# Output of a DFT surrogate for possibly hypothetical materials (not calculations)

Pm-3m PrCd(100) on Fddd Sc2Te3(001) / ML-r2SCAN+rVV10 with HSE06 band edges (remark: this method failed a lab check; 4f levels left out) / Φ$_{Bn}$: 0.05 eV